Estimated by a model fitted to DFT

- cobalt monosilicide (110) (P2_13)/titanium(0001) (P6_3/mmc): ML-estimated r²SCAN+rVV10 separation work 4.3 J/m²
- copper dialuminide (110) (I4/mcm)/alumina(0001) (R-3c): ML-estimated r²SCAN+rVV10 (remark: this method failed a lab check: work of separation) separation work 2.1 J/m²
- titanium aluminide (001) (P4/mmm)/gallium arsenide (100) (F-43m): ML-estimated r²SCAN+rVV10 (remark: this method failed a lab check: work of separation) separation work 3.7 J/m²
- P6/mmm SrPd5(0001) on Pm-3m TaIr3(111): ML-estimated r²SCAN+rVV10 separation work 4.5 J/m²